Output of a DFT surrogate for possibly hypothetical materials:

- Si0.0625Ge0.9375/Si0.375Ge0.625 on Ge0.875Sn0.125(001): ML-HSE06 + spin-orbit coupling (remark: this method failed a lab check) CBO (second layer − the first layer) -0.19 eV
- interface of β-Al0.75In0.5Ga0.75O3 with β-(InxGa1−x)2O3 (x = 0.125) grown on β-AlGaO3(001): an ML model of a dielectric-dependent hybrid + spin-orbit coupling (remark: this method failed a lab check) CBO (second layer − the first layer) -0.17 eV